According to ML-PBE0, Rb₂B₂P₂O₉ in No. 2 (remark: without LO-TO splitting) has a highest Γ-point phonon frequency of 1342 cm-1.
At the ML-PBEsol+U level, NaBiPd₂F₈ (sodium bismuth palladium fluoride) in No. 97 (remark: without LO-TO splitting) shows a highest Γ-point phonon frequency of 506 cm-1.
According to ML-r2SCAN+rVV10, Mg(SeH)2 in P-62m (remark: without LO-TO splitting) has a highest Γ-point phonon frequency of 2506 cm-1.
At the ML-r2SCAN level, K₇NaHg₂F₁₂ (potassium sodium mercury fluoride) in No. 2 (remark: without LO-TO splitting) shows a highest Γ-point phonon frequency of 385 cm-1.
At the ML-r2SCAN+U level, Ac₂ZrO₅ (actinium zirconium oxide) in No. 15 (remark: without LO-TO splitting) shows a highest Γ-point phonon frequency of 697 cm-1.
According to ML-r2SCAN+rVV10, In₆Sb₃AsS₁₅ in No. 11 (remark: without LO-TO splitting) has a highest Γ-point phonon frequency of 364 cm-1.
According to ML-r2SCAN, MnZn₄OS₄ in No. 8 (remark: without LO-TO splitting) has a highest Γ-point phonon frequency of 452 cm-1.
At the ML-r2SCANh level, Bi₂BaO₄ (bismuth barium oxide) in No. 11 (remark: without LO-TO splitting) shows a highest Γ-point phonon frequency of 606 cm-1.
At the ML-PBE0 level, BeSr₂Tl₆O₁₂ (beryllium strontium thallium oxide) in No. 174 (remark: without LO-TO splitting) shows a highest Γ-point phonon frequency of 731 cm-1.
At the ML-r2SCAN level, YCuSeS in No. 142 (remark: without LO-TO splitting) shows a highest Γ-point phonon frequency of 315 cm-1.
According to ML-PBEsol, WSn₄SiO₉ in No. 82 (remark: without LO-TO splitting) has a highest Γ-point phonon frequency of 952 cm-1.
According to ML-r2SCAN, MgGaCrO₄ (magnesium gallium chromium oxide) in No. 74 (remark: without LO-TO splitting) has a highest Γ-point phonon frequency of 694 cm-1.
According to ML-r2SCAN, Na2Sn(OH)6 in P21/c (remark: without LO-TO splitting) has a highest Γ-point phonon frequency of 3699 cm-1.
At the ML-r2SCAN+rVV10 level, SnH₅TiO₄P in No. 62 (remark: without LO-TO splitting) shows a highest Γ-point phonon frequency of 3344 cm-1.
According to ML-r2SCAN+U, MnS₂ (manganese sulfide) in No. 62 (remark: without LO-TO splitting) has a highest Γ-point phonon frequency of 404 cm-1.
According to ML-r2SCAN, Ca₂PdCuF₈ (calcium palladium copper fluoride) in No. 14 (remark: without LO-TO splitting) has a highest Γ-point phonon frequency of 532 cm-1.